Estimates, from a fitted model

For each compound: ML-estimated band gap [eV]; ML-estimated highest Raman-active frequency [cm⁻¹]
Li0.05Ag0.95GaSe2: 1.81 294
Hf6AgP7O30: 5.90 1225
Pr4S3Br6: 3.39 263
CsGd1.7Ce0.3Ag3Te5: 1.00 184
hexagonal Zn0.95Cd0.05O (P6_3mc, hexagonal): 3.07 572
Na0.36Ag0.64Br: 3.15 143
NaFe3Se5: 0.59 296
CdO0.98Cl0.02: 2.53 308
Zn1.06Cu2.07Si0.1Sn0.0258Ge0.8342Se4: 1.43 340
Cu1.92O0.78Br0.09N0.21: 2.08 759
Rb3Tb2Yb0.1Dy0.9Te6: 2.08 156
Tl2Se11N9: 2.18 1091
cubic Cs2SnBr5.19Cl0.81 (Fm-3m, cubic): 3.07 248
VAg1.5Cs0.5Br3O11: 2.34 913
Ba0.6Sr0.4MnGe2O6: 3.22 875
Cd0.5Zn0.8S0.5Se0.2: 1.70 295
LiSb: 0.57 280
Y0.82Lu0.18MnO3: 1.27 687
Ga0.03Zn0.99Sb0.01Te0.97: 2.11 195
Y0.06La0.94YbSe3: 1.32 206
K0.97Cs0.03YGeS4: 3.16 430
RbHfCoO3: 2.32 678
Ge2.96Ti0.04Bi3O10.5: 3.55 892
Zn2Si: 0.90 263